Surrogate-model predictions

rhombohedral RbTbSe2(0001) with a cubic PbSe(100) overlayer by ML-predicted r2SCAN+rVV10 => work of separation 0.24 J/m²
hexagonal Hf(0001) with a hexagonal YCu5(0001) overlayer by ML-predicted r2SCAN+rVV10 => work of separation 3.78 J/m²
F-43m CdTe(111)B on P-3m1 SrMg2N2(0001) by ML-predicted r2SCAN+rVV10 => work of separation 0.82 J/m²
cubic YbPd(110) with an orthorhombic FeAl6(111) overlayer by ML-predicted r2SCAN+rVV10 => work of separation 2.52 J/m²
trigonal SnS2(0001) with a hexagonal NbAu2(11-20) overlayer by ML-predicted r2SCAN+rVV10 (remark: this method failed a lab check: work of separation) => work of separation 1.31 J/m²
interface between CoAl(110) and MoB(110) by ML-predicted r2SCAN+rVV10 (remark: this method has passed no lab check, and failed one on pairs that react) => work of separation 4.02 J/m²
cubic Cu3Au(100) with a tetragonal Sr2Nb5O9(001) overlayer by ML-predicted r2SCAN+rVV10 => work of separation 1.35 J/m²
tetragonal NbGa3(001) with a cubic PtSn2(110) overlayer by ML-predicted r2SCAN+rVV10 => work of separation 1.91 J/m²